cubic LaGa3Sc4O12 in #204 was studied in ML-r2SCAN, where its electronic permittivity equals 4.46.
In0.5625Al0.4375As0.75Sb0.25/GaAs0.1875Sb0.8125 on Al0.125Ga0.875Sb(001) was studied in ML-HSE06 with spin–orbit coupling (remark: this method failed a lab check), where its hole barrier from the first layer into the second equals -0.50 eV.